Note: every value here is a machine-learned estimate of the named method's result; none was calculated or measured. Some random noise has been added.

Within the surrogate HSE06 approximation, the pair binding strength (energy by which the neutral pair lies below its separate neutral constituents) for orthorhombic Si2N2O containing the B interstitial and the H interstitial as nearest neighbours takes the value 3.3 eV.
If you need the pair dissociation energy (energy needed to split the neutral pair into isolated neutral defects) for a single Si atom replacing S and substitutional Ba on the W site side by side in bulk 2H-WS2, surrogate HSE06 gives 1.79 eV.
For Cu at an interstitial site immediately neighbouring C at an interstitial site in bixbyite In2O3, we find the surrogate HSE06 pair dissociation energy (energy needed to split the neutral pair into isolated neutral defects) to be about 0.2 eV.
Here the pair binding energy for bulk 2H-WS2 in which the W monovacancy has captured an interstitial Au atom (remark: all defects neutral) is given by surrogate HSE06 as 2.25 eV.
According to surrogate HSE06, the pair binding strength (energy by which the neutral pair lies below its separate neutral constituents) for Te at a site normally held by O and Bi substituting for O in adjacent positions in the Y2O3 lattice equals about 0.9 eV.
Property: binding energy (separated minus paired, all defects neutral); system: the first-neighbour pair formed by a single Si atom replacing O and a single Si atom replacing Ti in anatase TiO2; surrogate HSE06 value: about -1.15 eV.
When Sn substituting for Ti in the first coordination shell of an interstitial Zn atom in tetragonal SrTiO3 (remark: all defects neutral) is treated with surrogate HSE06, the pair binding energy is about 0.56 eV.
Note that the surrogate HSE06 neutral-pair binding energy (positive when the pair is more stable than its separate neutral parts) for the first-neighbour pair formed by an interstitial vanadium atom and a single Se atom replacing As in InGaAs2 (P-4m2) is about 0.1 eV.
Q: What is the surrogate HSE06 binding energy (separated minus paired, all defects neutral) for the nearest-neighbour configuration of the Zr-on-Ti substitution and a single Ti vacancy in tetragonal SrTiO3? A: about -0.2 eV.
